intermetallic FeIr4Pt2 [#12] by ML-DFT (r2SCAN) -> luminous transmittance of a 10 nm thick film 10.3 %
intermetallic Sc6Ru7Pd16 [#225] by ML-DFT (r2SCAN) -> luminous transmittance of a 10 nm thick film 18.1 %
Y5Rh2 [C2/c] by ML-DFT (r2SCAN) -> luminous transmittance of a 10 nm thick film 29.2 %
Y3GaAg [C2/m] by ML-DFT (r2SCAN) -> luminous transmittance of a 10 nm thick film 34.2 %
lanthanum cobalt silicide (La2Co6Si) [#71] by ML-DFT (r2SCAN) -> luminous transmittance of a 10 nm thick film 21.2 %
intermetallic BaMg3 [#166] by ML-DFT (r2SCAN) -> luminous transmittance of a 10 nm thick film 32.8 %
intermetallic Sr2RaIn [#123] by ML-DFT (r2SCAN) -> luminous transmittance of a 10 nm thick film 51.9 %
Ga8Co10Cu3Ni [I-43m] by ML-DFT (r2SCAN) -> luminous transmittance of a 10 nm thick film 28.0 %